Estimated by a model fitted to DFT

With estimated HSE06, we obtain for Ta replacing an Al atom next to a Na atom at an interstitial site in wurtzite AlN (remark: shallow levels aren't counted) a ε(+3/+2) referenced to the valence band edge of 2.9 eV.